Task: estimate the ML-r²SCAN+rVV10 result for Cr2Ge3S8 (P2).
Answer: distance to the next valence band 0.18 eV

Q: What does ML-r²SCAN+rVV10 give for triclinic C6H6NO8SmSe (No. 2)?
A: The distance to the next valence band is 0.03 eV.

Task: estimate the ML-r²SCAN+rVV10 result for orthorhombic Br2ITl (No. 52).
Answer: distance to the next valence band 0.00 eV

Task: estimate the ML-r²SCAN+rVV10 result for orthorhombic CsErSe2 (No. 72).
Answer: distance to the next valence band 0.01 eV